Estimates, from a fitted model

# ML-estimated highest phonon frequency [cm⁻¹]; ML-estimated melting point T_m [kelvins]
AgO₂ = 725 875
Rb3Na2Sb2F15 = 629 865
Rb2H6Sn = 1666 580
LaGa₃B₄O₁₂ = 1346 1499
Pb₂MgTeO₄.₈S₁.₂ = 927 1070
B₁.₉₇Mo₀.₈₅Pt₀.₁₅ (#191) = 854 2340
Cd2Sn3Te2Se6 = 226 910
IOF = 760 458